Calculated results with some random noise added

approximate HSE06 run on fluorite CaF2, extra, interstitial H atom paired with a H atom at an interstitial site finished: 0/-2 transition level relative to the CBM (downward) = 1.82 eV
approximate HSE06 run on cubic BAs (F-43m), As_B substitution finished: +1/0 ionization level above the VBM = 1.41 eV
approximate r2SCAN run on La2O3 (P-3m1), 0 state of He in interstitial configuration, hexagonal (remark: The lowest form's or the saddle's largest moves, in the smaller cell and then in HSE06, add up to over 0.8 Å, so HSE06's value is less sure) finished: kinetic barrier to long-range diffusion (within the (0 0 1) plane) = 1.36 eV
approximate HSE06 run on HfZrO4 (Pc), Sr on Hf's site next to Ta on Hf's site, an ordered alloy (remark: some electrons of Sr_Hf–Ta_Hf(-5) may be the host's own; Sr_Hf–Ta_Hf(-5) may not be converged; Sr_Hf–Ta_Hf(-6) can rearrange into a lower defect; some electrons of Sr_Hf–Ta_Hf(-6) may be the host's own; Sr_Hf–Ta_Hf(-6) may not be converged) finished: -5/-6 level, VBM-referenced = 5.29 eV
approximate HSE06 run on silicon, Ga_Si-Cu_i pair finished: binding energy in the neutral charge state = 1.72 eV
approximate HSE06 run on 2H-AlN, Hf on the Al sublattice with substitutional Ge on the Al site as its nearest neighbour finished: binding energy of the complex formed via Ge_Al(-1) + Hf_Al(-1) → Ge_Al–Hf_Al(-2) = 0.94 eV
approximate HSE06 run on rock-salt MgO, F on O's site (remark: at or just beyond a band edge in HSE06) finished: transition level above valence band (+1/-1) = 6.5 eV
approximate HSE06 run on CuAu-I ordered InGaAs2 (P-4m2), complex of Si in place of one In atom and a vacancy on the In site, an ordered alloy (remark: v_In can rearrange into a lower defect) finished: binding energy associated with Si_In(+1) + v_In(-2) + e⁻ → Si_In–v_In(-2) = 0.45 eV